Estimates from a network trained on simulations for known or invented materials:

formula; space group; method; remark; result
Zr0.6Dy0.4O1.54N0.17/InAlAs2 interface; -; ML-r2SCAN with hybrid band edges; "a learned potential made the glass; this method failed a lab check; 4f levels left out"; electron barrier 1.4 eV
ScNb3O9; Cc, no. 9; ML-r2SCAN; -; static dielectric constant 40